Surrogate-model predictions

Within estimated HSE06, V_Si-mediated O_Si diffusion in 3C-carborundum (q = +2) is found to have a migration barrier of 6.24 eV.